Properties predicted by machine learning for possibly hypothetical materials:

Zn(10$\bar{1}$0)/1L-PtTe$_{2}$ junction | ML-r2SCAN+rVV10 | ideal work of separation (unrelaxed) 0.53 J m-2
MgFeAlO4 (P4122), at 300 K | ML-r2SCAN+U | κ$_{L}$ (isotopically pure) 24.2 W m-1 K-1
interface between Ni(001) and NiSi(111) (MnP type) | ML-r2SCAN+rVV10 (remark: this method failed a lab check) | interfacial work of separation 4.21 J m-2
YSi$_{2}$(101) [I4$_{1}$/amd] contact on NaCl(100) [Fm$\bar{3}$m], coincidence cell 2 | ML-r2SCAN+rVV10 with HSE06 band edges (remark: this method failed a lab check) | electron barrier height 1.93 eV
Sn$_{4}$ThHfO$_{8}$ (Fdd2) | ML-r2SCAN (remark: without LO-TO splitting) | maximum zone-center phonon frequency (no LO-TO splitting) 710 cm-1
Se$_{18}$H$_{17}$FO$_{2}$S (P$\bar{1}$) | ML-r2SCAN+rVV10 | effective mass of electrons 1.89 m0
AlAuCe (P6$_{3}$/mmc) | ML-HSE06 | estimated band-gap energy 0.00 eV
Cd10In3Ni3Bi2Pt2Se20 (C2/m) | ML-HSE06 | estimated band-gap energy 0.04 eV
MgRuP (P4/nmm) | ML-r2SCAN | Drude plasma energy ħΩ_p 3.84 eV
NaSbO$_{3}$/CaTi$_{0.75}$Zr$_{0.25}$O$_{3}$ heterostructure (substrate: AgNbO$_{3}$(001)) | an ML model of a dielectric-dependent hybrid + SOC (remark: this method failed a lab check) | conduction-band offset (second layer minus the first layer) 1.58 eV
C$_{20}$H$_{20}$S$_{4}$Ga (I$\bar{4}$) | ML-r2SCAN+rVV10 | valence-band hole effective mass 11.8 m0
TiRuSbGa (F-43m) | ML-r2SCAN | formation energy -0.27 eV atom⁻¹
BiGaO$_{3}$/BiY$_{0.5}$Al$_{0.5}$O$_{3}$ heterostructure (substrate: NdScO$_{3}$(001)) | an ML model of a dielectric-dependent hybrid + SOC (remark: this method failed a lab check) | valence-band offset (first layer minus the second layer) 0.32 eV
Pd$_{11}$CoAl$_{2}$HfSc (Amm2) | ML-r2SCAN | compression modulus 172 GPa
amorphous zirconium niobium lanthanum oxide (Nb/(Zr+Nb+La) = 0.34, La/(Zr+Nb+La) = 0.15) | ML-r2SCAN (remark: a learned potential made the glass) | static relative permittivity ε$_{r}$ 23.7
nickel containing dissolved manganese at 450 kelvin | ML-r2SCAN | ΔG$_{seg}$ at grain boundaries -0.22 eV